Output of a DFT surrogate.

According to ML-DFT-PBEsol, YRh2Ge2 [I4/mmm] has a phonon-limited resistivity at 300 K of 23.0 μΩ cm.
At the ML model of a dielectric-dependent hybrid + SOC level, the CaHfO3/NaSbO3 heterojunction, (001) orientation, at the in-plane lattice constant of SrGeO3 (remark: this method failed a lab check) shows a hole barrier from the first layer into the second of 0.81 eV.
At the ML-hybrid DFT (HSE06) level, H5O8P2Rb (0 0 1) [C2/c] (from the bulk band edges) shows an ionization energy of 8.55 eV.
At the ML-DFT (r2SCAN) level, Ta4Ag2SbOsPd8 [P4/nmm] shows a bulk modulus of 180 GPa.
At the ML-DFT (r2SCAN) level, GaLiPd2 [P4/mmm] shows a phonon-limited resistivity at 300 K of 6.9 μΩ cm.
At the ML-BEEF-vdW, on RPBE's structures level, the (30-1) surface of TlSrTaS4 [P21/m] shows an adsorption energy of CO by BEEF-vdW of -0.20 eV.
According to ML-DFT (r2SCAN), amorphous Ge62C33H5 at 2.591 g/cm³ (remark: a learned potential made the glass) has a static dielectric constant of 18.6.
According to ML-DFT (r2SCAN), SiHfOx glass (Si:Hf = 67:33) (remark: a learned potential made the glass) has a predicted gap with tail states of 4.52 eV.
According to ML-DFT (r2SCAN), Ru with S in solid solution (750 K) has a free energy of segregation to grain boundaries of -1.64 eV.
According to ML-r²SCAN+rVV10, C10H22O4SeSn2 [P-1] has a bulk modulus of 11.1 GPa.
At the ML-r²SCAN+rVV10 level, a Th(111)/GdTaO4(010) stack (remark: this method failed a lab check) shows a work of separation of 1.38 J/m².
At the ML-DFT (r2SCAN) level, a neutral missing Li atom (v_Li) in AlLiMg14O16 [P4/mmm] (Li-rich chemical potentials) shows a formation energy of 4.81 eV.